Estimated by a model fitted to DFT

{"compound": "c-silicon", "system": "Clᵢ–Niᵢ", "method": "estimated HSE06", "remark": "shallow levels aren't counted", "transition level ε(+/0) measured down from the CBM [eV]": 0.12}
{"compound": "zincblende cadmium telluride", "system": "Coᵢ diffusion, 1- charge state", "method": "ML-r2SCAN", "migration barrier [eV]": 0.57}
{"compound": "α-quartz SiO2", "space_group": "P3221", "system": "Ga on Si's site next to Zn on Si's site", "method": "ML-predicted HSE06", "pairing energy (positive if bound) for Ga_Si⁰ + Zn_Si⁰ → (Ga_Si-Zn_Si)⁰ [eV]": 1.29}
{"compound": "hexagonal lanthana", "space_group": "P-3m1, #164", "system": "V_O–Feᵢ", "method": "surrogate HSE06", "pairing energy (positive if bound) for V_O²⁺ + Feᵢ²⁺ → (V_O-Feᵢ)⁴⁺ [eV]": -0.18}
{"compound": "sinoite (disilicon dinitride oxide)", "system": "C_N–Ge_Si", "method": "ML-estimated HSE06", "remark": "shallow levels aren't counted", "transition level ε(0/-) measured from the VBM [eV]": 2.53}
{"compound": "β-gallium(III) oxide", "system": "Li_Ga–W_Ga", "method": "ML-predicted HSE06", "pairing energy (positive if bound) for neutral pair from neutral constituents [eV]": 4.88}
{"compound": "β-silicon nitride", "space_group": "P6₃/m, #176", "system": "Se_N–Mnᵢ", "method": "surrogate HSE06", "pairing energy (positive if bound) for Se_N⁰ + Mnᵢ⁰ → (Se_N-Mnᵢ)⁰ [eV]": 1.13}
{"compound": "monoclinic zirconium dioxide", "space_group": "P2₁/c, #14", "system": "C_Zr–V_O", "method": "ML-HSE06", "pairing energy (positive if bound) for C_Zr²⁻ + V_O⁺ → (C_Zr-V_O)⁻ [eV]": 1.87}
{"compound": "monoclinic HZO (HfZrO₄)", "space_group": "Pc, #7", "system": "Mn_Zr–Ta_Zr, long-range-ordered alloy", "method": "surrogate HSE06", "pairing energy (positive if bound) for Fermi level at the host's own trapped hole's level [eV]": -0.26}
{"compound": "WSe2", "space_group": "P63/mmc", "system": "Te migration by the interstitial mechanism, bulk 2H, charge -2", "method": "ML-r2SCAN", "migration barrier [eV]": 1.48}
{"compound": "4H-SiC", "space_group": "P63mc", "system": "F on Si's site next to P on C's site", "method": "estimated HSE06", "remark": "shallow levels aren't counted", "transition level ε(-/2-) measured down from the CBM [eV]": 0.44}
{"compound": "wurtzite zinc oxide", "system": "Tiᵢ diffusion, 2+ charge state", "method": "surrogate HSE06", "migration barrier [eV]": 1.23}
{"compound": "zircon-type ZrSiO₄", "system": "Sr_Zr–Mnᵢ", "method": "surrogate HSE06", "pairing energy (positive if bound) for Sr_Zr⁻ + Mnᵢ³⁺ → (Sr_Zr-Mnᵢ)²⁺ [eV]": 2.95}
{"compound": "Cu2O", "space_group": "Pn-3m", "system": "Ca on Cu's site next to W on Cu's site", "method": "surrogate HSE06", "pairing energy (positive if bound) for E_F = E_v + E_g/2 [eV]": -0.23}
{"compound": "h-BN", "space_group": "P63/mmc", "system": "La on B's site next to interstitial Be", "method": "estimated HSE06", "remark": "shallow levels aren't counted", "transition level ε(0/-) measured from the VBM [eV]": 5.15}
{"compound": "α-gallium nitride", "system": "Nᵢ–Oᵢ", "method": "ML-estimated HSE06", "remark": "shallow levels aren't counted", "transition level ε(3+/2+) measured from the VBM [eV]": 0.29}
{"compound": "periclase (magnesium oxide)", "system": "La_Mg–V_O", "method": "estimated HSE06", "pairing energy (positive if bound) for p-type limit, E_F = E_v [eV]": -0.75}
{"compound": "cubic diamond (carbon)", "system": "Cl_C–V_C", "method": "ML-predicted HSE06", "pairing energy (positive if bound) for n-type limit, E_F = E_c [eV]": 7.5}
{"compound": "cubic yttria", "space_group": "Ia-3, #206", "system": "C_O–Hf_Y", "method": "ML-estimated HSE06", "remark": "shallow levels aren't counted", "transition level ε(2+/+) measured from the VBM [eV]": 2.81}
{"compound": "alpha-calcium fluoride", "system": "In_Ca–V_F", "method": "surrogate HSE06", "pairing energy (positive if bound) for neutral pair from neutral constituents [eV]": 1.86}
{"compound": "bixbyite indium(III) oxide", "system": "Pᵢ diffusion, 1- charge state", "method": "ML-estimated r2SCAN", "migration barrier [eV]": 1.57}
{"compound": "wurtzite AlN", "space_group": "P63mc", "system": "Ti on Al's site next to interstitial Cr", "method": "ML-estimated HSE06", "pairing energy (positive if bound) for Ti_Al⁺ + Crᵢ²⁺ → (Ti_Al-Crᵢ)³⁺ [eV]": -1.07}
{"compound": "zincblende gallium antimonide", "space_group": "F-43m, #216", "system": "Br_Sb–Nb_Ga", "method": "estimated HSE06", "remark": "shallow levels aren't counted", "transition level ε(+/0) measured from the VBM [eV]": 0.44}
{"compound": "diamond-cubic germanium", "system": "Sbᵢ diffusion, 2+ charge state", "method": "ML-estimated r2SCAN", "migration barrier [eV]": 1.19}